This document contains no calculations or measurements, only machine-learned estimates of what each named method would give. Some random noise has been added.

In ML-estimated r2SCAN+rVV10, the relaxed separation energy per unit area associated with the Ag(111)/ZrO2(-111) (baddeleyite structure) boundary decorated with 12.8 F atoms per square nanometre (remark: this method failed a lab check: a work of adhesion's change between two substrates) is 1.1 J m-2.
Next is Ni on Si's site next to Ni on Si's site in diamond cubic Si (Fd-3m), where ML-estimated HSE06 hybrid DFT puts the binding energy of the complex (neutral pair from neutral constituents, positive = bound) at about 0.6 eV.
If you need the defect-defect binding energy for a single W adatom paired with N on the Mo sublattice at nearest-neighbour distance in 1L-MoTe2 (remark: all defects neutral), ML-estimated HSE06 hybrid DFT gives 3.6 eV.
Here the segregation energy (dopant energy at the best interface site minus that inside the semiconductor) for the Li interstitial at the boundary between SiGe(100) and a film of Hf5Ge3 (remark: an idealized interface) is given by ML-estimated r2SCAN meta-GGA as -1.13 eV.
Within the ML-estimated r2SCAN meta-GGA approximation, the minimum segregation energy (interface minus semiconductor interior, at the most favourable site) for the Fe_i defect at the interface of CoSi2 on Si(111) (remark: an idealized interface) takes the value -2.7 eV.
We report the ML-estimated HSE06 hybrid DFT binding energy Eb (positive means attraction) for neutral pair from neutral constituents for F on O's site next to Na on Ge's site in rutile GeO2 (P42/mnm) as 4.31 eV.
The association energy (neutral pair from neutral constituents, positive if bound) for a complex of Y substituting for Si and Sn substituting for Si (Y_{Si}–Sn_{Si}) in zinc blende SiGe (chemically ordered alloy), according to ML-estimated HSE06 hybrid DFT, is 0.20 eV.
The ML-estimated r2SCAN meta-GGA result for the relaxed separation work (lower of the values for leaving the impurity on the film or on the substrate) of Pt(001) on O-terminated PdCoO2(0001) (delafossite type) with 8.5 atoms of Cl per square nanometre where the two meet (remark: not checked against measurements) is about 0.0 J m-2.
With the ML-estimated HSE06 hybrid DFT functional, the association energy (positive means attraction) for neutral pair from neutral constituents for Br on Ge's site next to Ta on Ge's site in zinc-blende SiGe (F-43m, an ordered alloy) works out to 1.5 eV.
